GaMoAsO6 in P42nm | ML-r²SCAN and HSE06 | static dielectric constant: 19
LaNaSnTe3 in P21/m | ML-r²SCAN and r²SCAN+rVV10 | static dielectric constant: 23
ZnErCsSe<sub>3</sub> in Cmcm, no. 63 | ML-r²SCAN and r²SCAN+rVV10 | static dielectric constant: 10
Ag<sub>2</sub>BaF<sub>8</sub> in I-4, no. 82 | ML-r²SCAN | static dielectric constant: 6.3
MnTiF<sub>6</sub> (manganese(II) hexafluorotitanate) in R-3, no. 148 | ML-r²SCAN and HSE06 | static dielectric constant: 8
Cs7Si3PO6F12 in P-1 | ML-r²SCAN | static dielectric constant: 6.5
SbS2 in P21/c | ML-r²SCAN and r²SCAN+rVV10 | static dielectric constant: 33
CdSr<sub>2</sub>S<sub>3</sub> in Pnma, no. 62 | ML-r²SCAN+rVV10 and HSE06 | static dielectric constant: 12